Ti6NbAl5 [Cmmm] was studied in ML-r2SCAN meta-GGA, where its bulk modulus equals 123 GPa.
Within ML-r2SCAN meta-GGA, the PbHfO4(001) surface [I41/a] (from the bulk band edges) is found to have an ionization potential of 7.51 eV.
amorphous Si80Y17Al3 oxynitride with 26% N was studied in an ML model of a learned potential, where its density equals 3.01 g/cm³.
Within ML-r2SCAN meta-GGA, PrMnSbO [P21] is found to have an electron effective mass of 3.2 m_e.
Within ML-r2SCAN+rVV10, amorphous hafnium lanthanum aluminum titanium oxide (La/(Hf+La+Al+Ti) = 0.34, Al/(Hf+La+Al+Ti) = 0.12, Ti/(Hf+La+Al+Ti) = 0.1) (remark: a learned potential made the glass) is found to have a Young's modulus of 112 GPa.
Within ML-r2SCAN meta-GGA, AlGeAs [R3m] is found to have a predicted band gap of 0.89 eV.
Within ML-r2SCAN meta-GGA, a neutral vacant gallium site (Vac_{Ga}) in Y2RbGa3 [Fmmm] (Ga-rich conditions) is found to have a formation energy of 1.79 eV.
Within ML-r2SCAN+rVV10 with HSE06 band edges, P63/mmc Zn(0001) on Fdd2 Br2O3(010) (remark: this method failed a lab check) is found to have an electron barrier of 0.94 eV.
Within ML-r2SCAN+rVV10 with HSE06 band edges, Immm Na2PtO2(001) on I4/mmm Bi2O2Se(103) is found to have a valence offset (film less substrate) of 0.42 eV.
a-Se-Si-Ge (22 at.% Si and 6 at.% Ge, balance Se) was studied in ML-r2SCAN+D3 (remark: a learned potential made the glass), where its predicted gap without tail states equals 2.06 eV.
Sr10Gd2Y3Cu15O35 [P2/m] was studied in ML-r2SCAN meta-GGA, where its bulk modulus equals 138 GPa.
RbCl·H2O [Pmm2] was studied in ML-HSEsol, where its predicted band gap equals 6.39 eV.